Surrogate-model predictions

Calculations on the Lu_Hf-Vac_Hf complex in baddeleyite-type HfO2 with surrogate HSE (remark: shallow levels aren't counted) yield an acceptor ionization energy (1-/0) of 1.1 eV.
With estimated HSE, we obtain for the Te_O-Mn_i complex in alpha-Al2O3 (#167) (remark: shallow levels aren't counted) an E(2+/3+) - E_VBM of 1.92 eV.